| Compound | Space group | Functional | ΔHf [eV atom⁻¹] |
|---|---|---|---|
| SbAl3O6F2 | Cmmm | ML-optB86b-vdW | -2.82 |